amorphous Ge19As14Ga30Te37
functional: ML-hybrid DFT (HSE06)
remark: a learned potential made the glass
predicted gap without tail states: 1.6 eV